Estimates for ideal, clean interfaces

According to ML-r2SCAN+rVV10, the ZnO(10-10)/InNbO4(010) interface has an interfacial work of separation of 1.8 J m-2.

According to ML-r2SCAN+rVV10, the CaSe(100)/Sr3P4(100) interface has an interfacial work of separation of 0.5 J m-2.

According to ML-r2SCAN+rVV10, the 4H SiC(0001)B/ScCl3(0001) interface has an interfacial work of separation of 0.3 J m-2.

At the ML-r2SCAN+rVV10 level, Im-3m V(110) on Ia-3 In2O3(110) (remark: this method failed a lab check: work of separation) shows an interfacial work of separation of 3.9 J m-2.